Surrogate-model predictions for materials that may not exist.

ordered Ge0.5Si0.5S2 [P3_121], S_{i} defect
functional: ML-r²SCAN with HSE06 band edges
remark: further charges may be stable
transition level above valence band (0/-1): 2.7 eV

Ag2BeSnS4 [I-4], Al_{Sn} defect
functional: ML-r²SCAN with HSE06 band edges
remark: further charges may be stable
transition level above valence band (0/-1): 0.1 eV